| Compound | Symmetry | Case | Functional | Remark | Result |
|---|---|---|---|---|---|
| LiGeBO4 | I-4 | C on the O site, under the most favorable growth conditions for the defect | ML-r²SCAN with HSE06 band edges | further charges may be stable | midgap formation energy 4.9 eV |
| Ta2O5–Nb2O5–ZrO2 glass (73.8 mol% Ta2O5, 13.1 mol% Nb2O5, 13.1 mol% ZrO2) | - | - | ML-r²SCAN+rVV10 | a learned potential made the glass | formation energy per atom -3.0 eV per atom |
| R-3c Ti2O3(0001) on Fd-3m Si(111), fit 2 | - | - | ML-r²SCAN+rVV10 | this method failed a lab check | work per unit area to separate the interface into two free surfaces 2.2 J/m² |
| Ba2Sn3O8 | R-3m | - | ML-PBE0 | without LO-TO splitting | highest Γ-point phonon frequency 617 1/cm |
| Ti2NiAg3Sn6P4 | P-3m1 | - | ML-r2SCAN | - | shear modulus μ 31 GPa |
| Pnma GdGaO3(001) on P31c Si3N4(10-10) | - | - | ML-r²SCAN+rVV10 with HSE06 band edges | 4f levels left out | valence-band offset (GdGaO3 minus Si3N4) -2.3 eV |
| P212121 ZnO2H2(010) on Fddd RuAl2(001) | - | - | ML-r²SCAN+rVV10 with HSE06 band edges | - | valence-band offset (ZnO2H2 minus RuAl2) -4.2 eV |
| GaFeH6O6 | Ccc2 | - | ML-r2SCAN | - | high-frequency dielectric constant 3.1 |